Estimates from a network trained on simulations

ML-r2SCAN, of the electrons alone, at long wavelengths run on BaZn3O4 [#121] finished: birefringence = 0.013
ML-r2SCAN run on PtTi3 [#221] finished: net magnetization = 0.001 μB per atom
ML-r2SCAN run on Ni4Pt5Zn [#12] finished: B/G = 2.54
ML-r2SCAN+U run on LiCuAsO4 [#82] finished: V/N = 11.9 Å³/atom
ML-HSE06 run on Ba2In4Te7S [#25] finished: estimated direct band gap = 1.66 eV
ML-r2SCAN shifted to the HSE06 gap run on AlInSn2F10 [Pc] finished: energy at which direct absorption first reaches 1 per micrometre = 4.91 eV
ML-r2SCAN run on Co5IrAl6 [#65] finished: single-crystal elastic constant C33 = 327 GPa
ML-r2SCAN run on Sr3GdRu2O9 [P63/mmc] finished: largest spin magnetic moment in an atom-centered sphere = 6.97 μ_B